Estimates for ideal, clean interfaces

Crystal, Theory, Remark, W_sep [J/m^2]
Cu2GeTe3 (010)/ZnCl2 (010) interface, ML-estimated r2SCAN+rVV10, this method failed a lab check: work of separation, 0.3
P4/nmm InBi(001) on P63/m Nb3Se4(11-20), ML-estimated r2SCAN+rVV10, -, 0.4
Na(110) on AlN(10−10) (wurtzite structure), ML-estimated r2SCAN+rVV10, this method failed its lab check, 1
Pm-3m Ca3SnO(110) on I-42d CuInSe2(110), ML-estimated r2SCAN+rVV10, -, 1.3
Pnma MgB4(001) on Cmcm BaPdS2(010), ML-estimated r2SCAN+rVV10, -, 1.3
V (100)/BaMoO3 (100) interface, ML-estimated r2SCAN+rVV10, -, 4
GdAlO3 (001)/LiBr (110) interface, ML-estimated r2SCAN+rVV10, -, 1.3
ZrPtGe (001)/TbAs (100) interface, ML-estimated r2SCAN+rVV10, -, 1.9